Estimates from a network trained on simulations for real and hypothetical materials (not simulated directly):

| Compound | Space group | System | Method | Surface formation energy [J m⁻²] |
|---|---|---|---|---|
| Tb2Ag3Si | P63/mmc | (10-12) surface | ML-DFT (r2SCAN) | 1.2 |
| W16Zr7SbO64 | R3 | (10-14) face | ML-DFT (r2SCAN) | 0.7 |
| TiGa2O2 | P2/m | (10-1) face | ML-DFT (r2SCAN) | 0.5 |
| RuHf2 | I4/mmm | (116) face | ML-DFT (PBEsol) | 2.2 |